Surrogate-model predictions

Formula; Functional; Interface separation energy [J/m^2]
tetragonal SnO2 (100)/monoclinic V2O5 (001); surrogate r²SCAN+rVV10; 0.2
Pm-3m ScAl3(110) on I4/mcm CuAl2(110); surrogate r²SCAN+rVV10; 2.6
H-phase Ti2AlN (0001)/cubic ZrRh3 (100); surrogate r²SCAN+rVV10; 5.8
matlockite-type PbBrF (001)/orthorhombic BiInO3 (110); surrogate r²SCAN+rVV10; 0.3
P31c Si3N4(10-10) on P21/m ZrSe3(101); surrogate r²SCAN+rVV10; 0.9
orthorhombic ZrPtGe (001)/tetragonal TaAs (103); surrogate r²SCAN+rVV10; 2.3
cubic Mo3Si (111)/cubic RhSi (111); surrogate r²SCAN+rVV10; 5.1
hexagonal BaNiO3 (11-20)/tetragonal Sr4P2O (001); surrogate r²SCAN+rVV10; 1.4